Output of a DFT surrogate for known or invented materials (not calculations).

With ML-r²SCAN+rVV10, we obtain for C$_5$H$_{11}$IN$_2$OS [#2] a binding energy per atom relative to free atoms (SOC included) of 4.1 eV per atom.